Learned estimates of DFT results for real and hypothetical materials.

ML-hybrid DFT (HSE06) gives the (102) facet of Ba5Sb2OS in P4/mmm, no. 123 (from the bulk band edges) an ionization potential of 2.21 eV.
ML-RPBE predicts that the (20-1) facet of SrFeGe2 in P2_1/m, no. 11 has an adsorption energy of CO by RPBE of -1.02 eV.
ML-r2SCAN with HSE06 band edges gives a FeB4/c-BN(001) Schottky junction (remark: this method failed a lab check) an electron barrier of 2.92 eV.
ML-DFT (r2SCAN) predicts that a Ti3Ir/β-Ga2O3(-201) Schottky junction has an interface energy of -3.52 J/m².